Rough figures, taken from calculations and perturbed at random

approximate DFT-HSE06 predicts that the (Sn_Si + Sn_Si) complex in diamond cubic silicon in Fd3̄m has a binding energy (positive if they attract) (Sn_Si(0) + Sn_Si(0) → Sn_Si–Sn_Si(0)) of -0.14 eV.

approximate DFT-HSE06 predicts that the (Ba_Hf + Hᵢ) complex in monoclinic hafnium oxide (remark: the host may rearrange around Ba_Hf–H_i(+1); the host may rearrange around Ba_Hf(+1); a lower state of Ba_Hf(+1) may be missing) has a binding energy (positive if they attract) (Fermi level at the host's own trapped hole's level) of -0.61 eV.